{"formula": "MgTaGe", "sg": "I4mm", "xc": "ML-r²SCAN", "cohesive energy [eV per atom]": 4.6}
{"formula": "RbMg2AlS4", "sg": "I-4", "xc": "ML-r²SCAN", "electron effective mass in the ab plane [m0]": 0.3}